Output of a DFT surrogate for real and hypothetical materials (not calculations):

formula  space group  case  method  remark  result
hexagonal TiSrSi3O9  #188  V(Sr)^{×}, Sr-rich limit  ML-r2SCAN meta-GGA  -  defect formation energy 11.61 eV
amorphous Si0.71Zr0.16Al0.13O1.94  -  -  ML-r2SCAN meta-GGA  a learned potential made the glass  static relative permittivity 5.54
amorphous Si0.75B0.15W0.1  -  -  ML-r2SCAN meta-GGA  a learned potential made the glass  volumetric mass density 5.06 g/cm³
RhSi on GaAs(001)  -  -  ML-r2SCAN meta-GGA  -  interfacial energy σ 1.36 J m-2
tetragonal Ag2SrISi  #129  -  ML-r2SCAN meta-GGA  -  bulk modulus B 47.5 GPa
ML tin monoxide in contact with HfSiS  -  -  ML-r2SCAN+rVV10 with HSE06 band edges  this method failed a lab check  n-type Schottky barrier 2.50 eV
amorphous SiO2/HfO2 with a mixed-oxide dipole layer (50% Ba, 50% In, 10.9×10¹⁴ cations/cm²)  -  -  ML-r2SCAN meta-GGA  a learned potential made the glass; this method failed a lab check; the HfO2 is largely crystalline  threshold voltage shift ΔVth -0.909 V
amorphous Sc0.76Si0.13Hf0.11O1.62  -  -  ML-r2SCAN+rVV10  a learned potential made the glass  energy of formation from the elements -3.67 eV/atom
amorphous Si58Al19Ti14B9 oxide  -  -  ML-r2SCAN meta-GGA  a learned potential made the glass  static relative permittivity 5.29
KTaO3/Ba0.5Sr0.5TiO3 on GdScO3(001)  -  -  an ML model of a dielectric-dependent hybrid with spin–orbit coupling  this method failed a lab check  valence band offset of the first layer with respect to the second layer -0.42 eV
triclinic C8H8OS2  #2  -  ML-r2SCAN+rVV10  -  hole mass 4.8 m_0
(1 1 0) cubic Au8RhZnLa4 surface  #225  -  ML-r2SCAN meta-GGA  -  work function Φ 3.40 eV
monoclinic Sr4GeI4  #12  -  ML-r2SCAN+rVV10  -  κL (avg., isotopically pure, 300 K, r2SCAN-BTE) 1.13 W/mK
Mg3TiSe5  Cmm2  -  ML-r2SCAN+rVV10  -  predicted band gap 0.45 eV
tetragonal Ba4Cu2Ge4O12Te  #121  -  ML-HSE06 hybrid DFT  -  predicted band gap 2.17 eV
tetragonal Al4Pt3Ir  #123  -  ML-r2SCAN meta-GGA  -  bulk modulus B 213 GPa